Predictions of a model fitted to DFT (not calculations):

1. FrNaLiNbSe2S2 (space group P-1): ML-r2SCAN+rVV10 estimated E_gap 2.33 eV
2. K2Na4Ag3Au3S6 (space group P-1): ML-r2SCAN+rVV10 estimated E_gap 1.96 eV